crystal & symmetry & system & functional & remark & result \\
\hline
hexagonal CaDy$_2$Ho$_2$BeTe$_8$ & P6$_3$/m & - & ML-r²SCAN & - & elastic stiffness C44 19.5 GPa \\
orthorhombic Cr$_3$Rh$_2$Fe$_3$ & Immm & - & ML-r²SCAN & - & lightness (L*) 81.9 \\
tetragonal CuAlTe$_2$ & I$\bar{4}$2d & C$_{Te}$, at the allowed chemical potentials that minimize its formation energy & ML-r2SCAN+rVV10 with HSE06 band edges & further charges may be stable & defect formation energy at the valence band maximum (q = -1) 3.75 eV \\
Hf3Au4Ga & I4/mmm & - & ML-r²SCAN & probably metallic, and in good metals electrons carry most of the heat & κ$_L$,min 0.481 W/(m·K) \\
triclinic Sr$_{12}$NdZnAsPd$_{10}$O$_{31}$ & P1 & - & ML-r²SCAN & - & dimensionless Fröhlich hole–phonon coupling constant 4.3 \\
monoclinic Y$_4$Zr$_2$Sc$_2$TiRh & C2/c & - & ML-r²SCAN & - & density of states at the Fermi level 1.09 per eV per atom \\
Ca2ScUS6 & P21/c & - & ML-r²SCAN & - & bulk modulus under hydrostatic loading 69 GPa \\
tetragonal Y$_4$VIn$_3$ & P4/mmm & - & ML-r²SCAN & - & electronic density of states at the Fermi level N(E$_F$) 0.431 per eV per atom \\